{"formula": "Sr4Rh3Ga", "sg": "Pmm2", "xc": "ML-r²SCAN", "resistivity–mean free path product along the best axis [×10⁻¹⁶ Ω m²]": 22}
{"formula": "Zn3Sr2Ba4Sb3P3", "sg": "Pmc21", "xc": "ML-r²SCAN+rVV10", "resistivity–mean free path product along the best axis [×10⁻¹⁶ Ω m²]": 427}
{"formula": "SnAu4Ca", "sg": "Cmcm", "xc": "ML-r²SCAN", "resistivity–mean free path product along the best axis [×10⁻¹⁶ Ω m²]": 14}
{"formula": "PdNi2Sb", "sg": "Pmmn", "xc": "ML-r²SCAN", "resistivity–mean free path product along the best axis [×10⁻¹⁶ Ω m²]": 8}